Estimates, from a fitted model

# ML-estimated resistivity [μΩ cm]; ML-estimated Debye characteristic temperature [K]; ML-estimated volume per atom [Å³]
HfSb is 80 250 23
YBMo is 58 390 16.4
HfMn2Si2 is 110 470 14.0
Gd6MnBi2 is 230 180 29
NbGeS2 is 70 320 18.8
EuAg4Cd2 is 24 180 21
B2Mn0.05Fe4.95Si is 130 560 9.9
Ga3Ge is 21 280 19.7
Ta0.9Mo0.1 (#229) is 22 270 17.8
Cr2GeN (P63/mmc) is 77 480 11.4
Rh3Cd is 20 310 15.0
HfSn4Mo0.4W0.6 is 120 240 21
La2TeCo2 is 200 210 24
SnMn is 130 300 18.7
Er0.19Tb0.81SiPt is 77 290 18.5
YbSi13 is 68 480 19.3